- crystalline Al3Mo/a-HfSiO4: ML-r2SCAN (remark: a learned potential made the glass) unrelaxed work of adhesion 1.15 J/m^2
- PtTc/a-Al2O3: ML-r2SCAN (remark: a learned potential made the glass) unrelaxed work of adhesion 1.71 J/m^2
- Pt3Co/a-ZrO2, interfacial oxygen 4.5 nm⁻²: ML-r2SCAN (remark: a learned potential made the glass) unrelaxed work of adhesion 2.30 J/m^2
- Mg3Ni/a-SiO2: ML-r2SCAN (remark: a learned potential made the glass) unrelaxed work of adhesion 1.07 J/m^2
- crystalline GaC/a-HfSiO4: ML-r2SCAN (remark: a learned potential made the glass) unrelaxed work of adhesion 1.13 J/m^2
- CrSi3/a-ZrO2: ML-r2SCAN (remark: a learned potential made the glass) unrelaxed work of adhesion 1.79 J/m^2
- MoSr/a-ZrO2: ML-r2SCAN (remark: a learned potential made the glass) unrelaxed work of adhesion 2.81 J/m^2
- crystalline TaYN2/a-Al2O3, interfacial oxygen 2 nm⁻²: ML-r2SCAN (remark: a learned potential made the glass) unrelaxed work of adhesion 3.14 J/m^2
- GaRu/a-HfO2: ML-r2SCAN (remark: a learned potential made the glass) unrelaxed work of adhesion 1.10 J/m^2
- crystalline BaLu/a-ZrO2, interfacial oxygen 7 nm⁻²: ML-r2SCAN (remark: a learned potential made the glass) unrelaxed work of adhesion 3.68 J/m^2
- Ir3Zn/a-Al2O3: ML-r2SCAN (remark: a learned potential made the glass) unrelaxed work of adhesion 1.40 J/m^2
- crystalline Ti3YN4/a-HfSiO4: ML-r2SCAN (remark: a learned potential made the glass) unrelaxed work of adhesion 1.31 J/m^2
- crystalline Ta3NbC4 on amorphous Al2O3: ML-r2SCAN (remark: a learned potential made the glass) unrelaxed work of adhesion 1.33 J/m^2
- AuCo/a-HfO2, interfacial oxygen 2 nm⁻²: ML-r2SCAN (remark: a learned potential made the glass) unrelaxed work of adhesion 1.74 J/m^2
- PdSi on amorphous HfO2: ML-r2SCAN (remark: a learned potential made the glass) unrelaxed work of adhesion 1.58 J/m^2
- crystalline ReTiC2/a-ZrO2: ML-r2SCAN (remark: a learned potential made the glass) unrelaxed work of adhesion 1.65 J/m^2
- crystalline N3Ru/a-HfO2, interfacial oxygen 4.5 nm⁻²: ML-r2SCAN (remark: a learned potential made the glass) unrelaxed work of adhesion 2.91 J/m^2
- Ca3Rh/a-Al2O3: ML-r2SCAN (remark: a learned potential made the glass) unrelaxed work of adhesion 2.45 J/m^2
- LuSn/a-HfSiO4: ML-r2SCAN (remark: a learned potential made the glass) unrelaxed work of adhesion 1.79 J/m^2
- crystalline TaV/a-ZrO2: ML-r2SCAN (remark: a learned potential made the glass) unrelaxed work of adhesion 3.98 J/m^2
- crystalline Ir3V/a-HfO2, interfacial oxygen 2 nm⁻²: ML-r2SCAN (remark: a learned potential made the glass) unrelaxed work of adhesion 2.66 J/m^2
- crystalline HfC/a-Al2O3: ML-r2SCAN (remark: a learned potential made the glass) unrelaxed work of adhesion 1.47 J/m^2
- W3Si/a-Al2O3: ML-r2SCAN (remark: a learned potential made the glass) unrelaxed work of adhesion 1.56 J/m^2
- crystalline WRuTa2/a-ZrO2, interfacial oxygen 7 nm⁻²: ML-r2SCAN (remark: a learned potential made the glass) unrelaxed work of adhesion 2.96 J/m^2
- crystalline C3Pt/a-HfO2: ML-r2SCAN (remark: a learned potential made the glass) unrelaxed work of adhesion 1.81 J/m^2
- Sn3Cu/a-HfO2: ML-r2SCAN (remark: a learned potential made the glass) unrelaxed work of adhesion 0.41 J/m^2
- crystalline RuSc/a-HfSiO4, interfacial oxygen 4.5 nm⁻²: ML-r2SCAN (remark: a learned potential made the glass) unrelaxed work of adhesion 2.81 J/m^2
- Ca3Pt/a-ZrO2: ML-r2SCAN (remark: a learned potential made the glass) unrelaxed work of adhesion 2.91 J/m^2
- Sc3Sn/a-ZrO2: ML-r2SCAN (remark: a learned potential made the glass) unrelaxed work of adhesion 4.03 J/m^2
- Hf3Zr on amorphous Al2O3: ML-r2SCAN (remark: a learned potential made the glass) unrelaxed work of adhesion 3.83 J/m^2
- crystalline Ti3Cd/a-HfO2: ML-r2SCAN (remark: a learned potential made the glass) unrelaxed work of adhesion 3.61 J/m^2
- Ru3Al/a-ZrO2: ML-r2SCAN (remark: a learned potential made the glass) unrelaxed work of adhesion 2.34 J/m^2